NiAl5 (space group I4/mcm, tetragonal) | ML-r²SCAN | bulk elastic modulus: 107 GPa
Dy2Co3Sn5 (space group P42nm, tetragonal) | ML-r²SCAN | bulk elastic modulus: 95 GPa
Hf2Sc8In13AgO4 (space group P4/mmm, tetragonal) | ML-r²SCAN | bulk elastic modulus: 85 GPa
Rh4In3Al (space group P4/mmm, tetragonal) | ML-r²SCAN | bulk elastic modulus: 181 GPa
K2Ge2TaNbO10 (space group Pc, monoclinic) | ML-r²SCAN | bulk elastic modulus: 74 GPa
Rh5PdZn6 (space group Cmmm) | ML-r²SCAN | bulk elastic modulus: 191 GPa
TlAg2GaSe4 (space group I-4, tetragonal) | ML-r²SCAN | bulk elastic modulus: 51.3 GPa
HoPtSn (space group P-62m, hexagonal) | ML-r²SCAN | bulk elastic modulus: 122 GPa
CrNi2Bi2Te7 (space group P42nm, tetragonal) | ML-r²SCAN+rVV10 | bulk elastic modulus: 43.1 GPa
MnNi5Sb (space group P4/mmm, tetragonal) | ML-r²SCAN | bulk elastic modulus: 157 GPa
Pt3In5 (space group I4/m, tetragonal) | ML-r²SCAN | bulk elastic modulus: 115 GPa
MnO(SO4) (space group P-1) | ML-r²SCAN+U | bulk elastic modulus: 73 GPa
Sr2YO3Cl (space group P4/nmm) | ML-r²SCAN | bulk elastic modulus: 70 GPa
MnVMo (space group Imma, orthorhombic) | ML-r²SCAN | bulk elastic modulus: 168 GPa
Ca2TiWO6 (space group P21/c, monoclinic) | ML-r²SCAN | bulk elastic modulus: 189 GPa
Ca2BeN2 (space group I4/mmm) | ML-r²SCAN | bulk elastic modulus: 86 GPa
RbNd2AgS4 (space group Cmcm) | ML-r²SCAN+rVV10 | bulk elastic modulus: 53 GPa
La4Ga3B8N3O18 (space group P3, trigonal) | ML-r²SCAN | bulk elastic modulus: 162 GPa
Ca3Ga9As11 (space group R3m, rhombohedral) | ML-r²SCAN | bulk elastic modulus: 61 GPa
RbCdAsCl6 (space group P1) | ML-r²SCAN+rVV10 | bulk elastic modulus: 15.2 GPa
Ag2HgS2 (space group P21/c, monoclinic) | ML-r²SCAN | bulk elastic modulus: 46.8 GPa
Ga7Pd2Pt2Au3 (space group Pm, monoclinic) | ML-r²SCAN | bulk elastic modulus: 130 GPa
Zr4Ni2Ir3Pd (space group P4/mmm, tetragonal) | ML-r²SCAN | bulk elastic modulus: 191 GPa
La2Ni12P5 (space group P21/m, monoclinic) | ML-r²SCAN | bulk elastic modulus: 169 GPa